Learned estimates of DFT results (not calculations):

We ran ML-r²SCAN+rVV10 on cubic antiperovskite IK$_3$O (at 300 kelvin) and found that its κ$_{ph}$ is 1.12 W/m-K. We ran ML-r2SCAN on BaFPSr [P4/nmm, tetragonal] (at 300 kelvin) and found that its κ$_{ph}$ is 2.95 W/m-K. We ran ML-r2SCAN on P$_2$Si$_3$Zn [P1, triclinic] (at 300 kelvin) and found that its κ$_{ph}$ is 27.1 W/m-K. We ran ML-r2SCAN on BaGeS$_2$ [Pm, monoclinic] (at 300 kelvin) and found that its κ$_{ph}$ is 2.24 W/m-K. When In$_4$Mg$_3$Te$_9$ [C2, monoclinic] (at 300 kelvin) is calculated with ML-r2SCAN, the κ$_{ph}$ is 2.35 W/m-K. When Ca$_2$Se$_6$Sn$_2$ [R-3, rhombohedral] (at 300 kelvin) is calculated with ML-r²SCAN+rVV10, the κ$_{ph}$ is 2.37 W/m-K. We ran ML-r²SCAN+U on AlLa$_2$O$_6$Ru [R-3, rhombohedral] (at 300 kelvin) and found that its κ$_{ph}$ is 4.2 W/m-K. When MgSe$_2$Zn [I-42d, tetragonal] (at 300 kelvin) is calculated with ML-r²SCAN+rVV10, the κ$_{ph}$ is 13.2 W/m-K. When AlBa$_2$SbSe$_5$ [Pnma, orthorhombic] (at 300 kelvin) is calculated with ML-r²SCAN+rVV10, the κ$_{ph}$ is 0.98 W/m-K. When GaPtSe [Pca2$_1$, orthorhombic] (at 300 kelvin) is calculated with ML-r2SCAN, the κ$_{ph}$ is 6.4 W/m-K. We ran ML-r²SCAN+rVV10 on LaGaSe3 [C2/m] (at 300 K) and found that its κ$_{ph}$ is 1.73 W/m-K. When Sr4O3Se [Cmmm] (at 300 K) is calculated with ML-r²SCAN+rVV10, the κ$_{ph}$ is 4.9 W/m-K. When Fe$_3$Ni$_3$O$_{16}$U$_2$Zn$_4$ [P2$_1$/c, monoclinic] (at 300 kelvin) is calculated with ML-r²SCAN+U, the κ$_{ph}$ is 4.8 W/m-K. When Al$_4$GdO$_{12}$Sc$_3$ [P-1, triclinic] (at 300 kelvin) is calculated with ML-r2SCAN, the κ$_{ph}$ is 7.6 W/m-K. When CoCr2O4 [Fd-3m] (at 300 K) is calculated with ML-r²SCAN+U, the κ$_{ph}$ is 56 W/m-K. We ran ML-r2SCAN on NbNdO$_6$Ti [P-31c, trigonal] (at 300 kelvin) and found that its κ$_{ph}$ is 3.02 W/m-K.